Estimated by a model fitted to DFT

surrogate HSE06 run on zinc-blende CdTe, Mo on Cd's site next to interstitial F finished: binding energy of the -1 complex = 0.11 eV
estimated HSE06 run on tetragonal SrTiO3, Si-on-Sr substitution and Mn at an interstitial site side by side finished: fixed-charge binding energy for Si_Sr(+1) + Mn_i(0) → Si_Sr–Mn_i(+1) = 1 eV
surrogate HSE06 run on zinc-blende GaP, Mn on Ga's site next to a vacancy of Ga (remark: shallow levels aren't counted) finished: transition level above valence band (-1/-2) = 0.84 eV
surrogate r2SCAN run on MoS2 (space group P63/mmc), diffusing H interstitials [+1], bulk 2H finished: activation energy for migration = 0.55 eV
ML-predicted HSE06 run on alpha-Al2O3 (space group R-3c), complex of the aluminum vacancy and a copper atom at an interstitial site (remark: shallow levels aren't counted) finished: ε(+2/+1) − E_V = 0.66 eV
estimated HSE06 run on BN, Ge_i, q = 0, zinc-blende finished: migration barrier = 1.93 eV
ML-predicted HSE06 run on diamond, substitutional arsenic on the carbon sublattice paired with an extra, interstitial nitrogen atom finished: binding energy of the pair in charge state +2 = -0.88 eV
estimated HSE06 run on alpha-quartz GeO2 (space group P3121), barium in place of one germanium atom next to a H_i interstitial (remark: shallow levels aren't counted) finished: ε(+2/+1) − E_V = 0.57 eV
estimated HSE06 run on diamond cubic Si, complex of substitutional Ag on the Si sublattice and C at a Si site finished: binding energy (positive if they attract) (Ag_Si(0) + C_Si(0) → Ag_Si–C_Si(0)) = 0.77 eV
ML-estimated HSE06 run on 4H-SiC, Sc_Si substitution beside Au substituting for C finished: charge-conserving binding energy for Au_C(-1) + Sc_Si(-1) → Au_C–Sc_Si(-2) = 0.4 eV
estimated HSE06 run on wurtzite GaN, Cu on Ga's site next to F on N's site finished: pair binding energy for a Fermi level at the valence band's top = 1.07 eV
ML-r2SCAN run on GaAs, F substituting As and migrating via a As vacancy, q = +1, zinc-blende finished: long-range migration barrier = 2.53 eV
ML-estimated r2SCAN run on cuprite Cu2O, Nb_i(+3) finished: migration barrier = 1.07 eV
ML-HSE06 run on orthorhombic Si2N2O, Zn on Si's site next to a vacancy of Si (remark: shallow levels aren't counted) finished: -2/-4 level below the conduction band minimum = 2.97 eV
ML-DFT-r2SCAN run on Si3N4 (space group P63/m), vanadium migration by the interstitial mechanism, β-phase, charge 0 finished: migration barrier = 0.73 eV
ML-predicted HSE06 run on HfZrO4 (space group Pc), Ca on Hf's site next to interstitial H, an ordered alloy finished: binding energy associated with Ca_Hf(-2) + H_i(-1) → Ca_Hf–H_i(-3) = 0.14 eV
ML-estimated r2SCAN run on bixbyite Sc2O3, B on interstitial sites, q = -1 finished: hopping barrier for long-range diffusion = 1.74 eV
ML-predicted r2SCAN run on C54 TiSi2, P_Ti bound to a nearest-neighbour Ti vacancy finished: migration barrier = 3.48 eV
surrogate HSE06 run on Ge-I, single In atom replacing Ge next to the Zn_Ge substitutional defect finished: binding energy (attraction positive) for In_Ge(-1) + Zn_Ge(-2) + h⁺ → In_Ge–Zn_Ge(-2) = -0.27 eV
ML-r2SCAN run on rock-salt TaC, Nb_Ta bound to a nearest-neighbour Ta vacancy finished: migration barrier = 4.94 eV
ML-predicted r2SCAN run on TiO2 (space group I41/amd), Cr interstitial carrying total charge +2, anatase finished: kinetic barrier to long-range diffusion = 0.91 eV
ML-estimated HSE06 run on α-quartz SiO2, silicon vacancy beside a B_Si substitution finished: binding energy (Fermi level at the conduction band's bottom) = -2.08 eV
ML-estimated HSE06 run on monoclinic HfO2, substitutional As on the O site and a single Li atom replacing Hf side by side finished: binding energy, neutral complex from neutral partners = 6.41 eV
ML-estimated HSE06 run on zinc-blende InP, nearest-neighbour configuration of Sc substituting for In and substitutional Mn on the In site finished: binding energy for E_F pinned at the valence band's top = 0.05 eV
ML-predicted HSE06 run on B4 ZnO, Ca_Zn substitutional defect adjacent to interstitial Zn finished: binding energy (positive if they attract) (Fermi level at mid-gap) = 0.46 eV
ML-HSE06 run on alpha-CaF2, O_F-W_Ca complex finished: binding energy with pair and constituents neutral = 3.87 eV
surrogate HSE06 run on β-Ga2O3, complex of Ba substituting for Ga and substitutional Ti on the Ga sublattice finished: stabilization energy of the pair in Ba_Ga(+1) + Ti_Ga(+1) → Ba_Ga–Ti_Ga(+2) = 0.12 eV
ML-r2SCAN run on BAs (space group F-43m), Ag_B–V_B pair in charge state +1, zinc-blende finished: migration barrier = 3.29 eV
ML-estimated HSE06 run on hexagonal La2O3 (space group P-3m1), Mn on La's site next to Zn on La's site (remark: shallow levels aren't counted) finished: energy of the -1/-2 transition above the valence band top = 2.67 eV
ML-HSE06 run on w-AlN, Zn_Al substitution paired with substitutional zirconium on the aluminum sublattice finished: binding energy of the 0 complex = 0.67 eV
estimated HSE06 run on 2H-WS2 (space group P63/mmc), Be at a site normally held by W in the first coordination shell of an interstitial K atom finished: binding energy (positive if they attract) (Be_W(-2) + K_i(+1) → Be_W–K_i(-1)) = 1.33 eV
estimated HSE06 run on zircon-type ZrSiO4, vacant Si site immediately neighbouring a single Sr atom replacing Zr (remark: shallow levels aren't counted) finished: transition level above valence band (+1/0) = 0.37 eV